Machine-learning estimates, not calculations

crystal	theory	remark	work of separation [J/m²]
hexagonal Zn(0001)/trigonal La$_{2}$O$_{2}$Se(01$\bar{1}$1) junction	estimated r2SCAN+rVV10	this method failed a lab check: work of separation	0.64
bcc Mo(110)/trigonal CaCd$_{2}$As$_{2}$(0001) junction	estimated r2SCAN+rVV10	this method failed a lab check: work of separation	2.11
fcc Pd(111)/hexagonal Ru(10$\bar{1}$0) junction	estimated r2SCAN+rVV10	-	4.73
cubic FeCo(110)/L21 Co$_{2}$FeAl(100) junction	estimated r2SCAN+rVV10	-	4.41
Ni(001) on Hf-terminated HfB$_{2}$(0001)	estimated r2SCAN+rVV10	this method has passed no lab check, and failed one on pairs that react	5.41
rock-salt ThSe(100)/bcc V(111) junction	estimated r2SCAN+rVV10	-	2.38
hexagonal Pd$_{2}$Ge(10$\bar{1}$0)/bcc Ta(110) junction	estimated r2SCAN+rVV10	-	4.27
AgMg(110) on LaInO3(100) (orthorhombic perovskite structure)	estimated r2SCAN+rVV10	this method failed a lab check: a work of adhesion's change between two substrates	1.64
Pnma PbCl2(001) on F-43m AlSb(111)A	estimated r2SCAN+rVV10	-	0.89
P63/mmc Li3P(0001) on P63/mmc SrCuAs(0001)	estimated r2SCAN+rVV10	-	1.22
P21/m Pt6Si5(001) on Pm-3n Mo3Ge(111)	estimated r2SCAN+rVV10	-	4.31
TiO$_{2}$(112) [I4$_{1}$/amd]/cubic Cu$_{3}$TaS$_{4}$(100) junction	estimated r2SCAN+rVV10	-	0.54
Chevrel-phase Mo$_{3}$Te$_{4}$(01$\bar{1}$2)/cubic NiAl(110) junction	estimated r2SCAN+rVV10	-	0.9
hexagonal Cd(10$\bar{1}$0)/anti-PbCl2-type Cs$_{2}$S(100) junction	estimated r2SCAN+rVV10	this method failed a lab check: work of separation	0.42
pyrite-type CuS$_{2}$(100)/ilmenite-type CaSnO$_{3}$(01$\bar{1}$2) junction	estimated r2SCAN+rVV10	this method failed a lab check: work of separation	0.71
rhombohedral Pt$_{2}$Te$_{3}$(0001)/antiperovskite Ti$_{3}$InN(100) junction	estimated r2SCAN+rVV10	-	1.67
Fd-3m LaRh2(111) on I4/mmm Pt2Si(101)	estimated r2SCAN+rVV10	-	2.87
cubic Ni$_{3}$Ge(111)/cubic Xe(100) junction	estimated r2SCAN+rVV10	this method failed a lab check: work of separation	0.29
C49 ZrSi$_{2}$(010)/chalcopyrite AgAlTe$_{2}$(110) junction	estimated r2SCAN+rVV10	this method failed a lab check: work of separation	1.58
Fm-3m Co2FeAl(111) on I222 Ag2BaSnS4(100)	estimated r2SCAN+rVV10	this method failed a lab check: work of separation	2.37
R-3m MgAl2Se4(0001) on P63/mmc BN(0001)	estimated r2SCAN+rVV10	-	0.29
monoclinic Sb$_{2}$AsS$_{2}$(20$\bar{1}$)/orthorhombic La$_{2}$TiO$_{5}$(001) junction	estimated r2SCAN+rVV10	-	0.73
hcp Lu(10$\bar{1}$0)/tetragonal Sn(101) junction	estimated r2SCAN+rVV10	-	2.71
fcc Pt(111)/rhombohedral HgIn(01$\bar{1}$2) junction	estimated r2SCAN+rVV10	-	2.87
I-42d CuBSe2(101) on I-4 Cu2ZnSnS4(100)	estimated r2SCAN+rVV10	-	1.11
rock-salt NdS(100)/cubic ZnSe$_{2}$(100) junction	estimated r2SCAN+rVV10	this method failed a lab check: work of separation	1.31
P4/mmm BaNb4O6(100) on Pm-3m NbO(100)	estimated r2SCAN+rVV10	-	5.09
tetragonal V$_{8}$N(110)/cubic CuI(110) junction	estimated r2SCAN+rVV10	this method failed a lab check: work of separation	2.1
tetragonal CuInSe$_{2}$(101)/wolframite InNbO$_{4}$(010) junction	estimated r2SCAN+rVV10	-	0.7
tetragonal TaMoN(001)/cubic Ta$_{3}$Al$_{2}$C(100) junction	estimated r2SCAN+rVV10	-	3.27
CsCl-type HoHg(110)/CsCl-type TbZn(110) junction	estimated r2SCAN+rVV10	-	2.44
NiAl(110) on NaF(001)	estimated r2SCAN+rVV10	this method failed a lab check: a work of adhesion's change between two substrates	0.45